Neural-network predictions (not simulated directly):

Q: What does ML-r2SCAN+rVV10 give for Rb2SnSb2At2Br10 (C2)?
A: The hole mass is 1.18 m_e.

Task: estimate the ML-r2SCAN result for CsWO2F3 (Cm).
Answer: hole mass 7.8 m_e

Task: estimate the ML-r2SCAN result for CuVO3F (P-1).
Answer: hole mass 8.3 m_e

Task: estimate the ML-r2SCAN+rVV10 result for CsLiMgCl4 (P2_1/m).
Answer: hole mass 2.19 m_e

Q: What does ML-r2SCAN give for Sr4YLuBi2O12 (I222)?
A: The hole mass is 2.92 m_e.

Task: estimate the ML-r2SCAN result for (H3O)BeVO4 (Pna2_1).
Answer: hole mass 6.3 m_e

Q: What does ML-r2SCAN give for Ba2ZnAlF9 (I-42m)?
A: The hole mass is 8.5 m_e.

Task: estimate the ML-r2SCAN result for Sc8Al16Si3O42 (Cm).
Answer: hole mass 9.1 m_e

Q: What does ML-r2SCAN give for Li4P4O12·4H2O (P2_1/c)?
A: The hole mass is 15.3 m_e.

Task: estimate the ML-r2SCAN result for CaGe(BO3)2 (R-3).
Answer: hole mass 3.9 m_e

Q: What does ML-r2SCAN give for spinel ZnMn2O4?
A: The hole mass is 2.51 m_e.

Task: estimate the ML-r2SCAN+rVV10 result for Se11H4O3S2 (P2_1).
Answer: hole mass 3.11 m_e

Q: What does ML-r2SCAN+U+rVV10 give for TlMnInBr6 (P-31c)?
A: The hole mass is 1.33 m_e.

Q: What does ML-r2SCAN+rVV10 give for SrTbAgTeSe2 (Cmcm)?
A: The hole mass is 0.54 m_e.

Q: What does ML-r2SCAN+rVV10 give for TiZnSnHg2S7 (R32)?
A: The hole mass is 1.10 m_e.

Q: What does ML-r2SCAN give for RbGd6TlAg2S14 (P6_3)?
A: The hole mass is 1.66 m_e.

Q: What does ML-r2SCAN+U+rVV10 give for Ni2UO2(PO4)2 (C2/m)?
A: The hole mass is 4.3 m_e.

Q: What does ML-r2SCAN give for Sr2O(O3) (Pbcn)?
A: The hole mass is 3.3 m_e.

Task: estimate the ML-r2SCAN+rVV10 result for Al2GaBP4 (Imm2).
Answer: hole mass 0.49 m_e

Task: estimate the ML-r2SCAN+rVV10 result for C9H21CuIN3 (P-1).
Answer: hole mass 15.1 m_e

Task: estimate the ML-r2SCAN result for AgUO2(AsO4) (P-1).
Answer: hole mass 9.0 m_e

Task: estimate the ML-r2SCAN result for FeS2 (Pnnm).
Answer: hole mass 1.05 m_e

Q: What does ML-r2SCAN+rVV10 give for Bi2Se7Cl8 (P-1)?
A: The hole mass is 3.8 m_e.

Q: What does ML-r2SCAN give for Ca2BaGaO6 (C2/m)?
A: The hole mass is 4.0 m_e.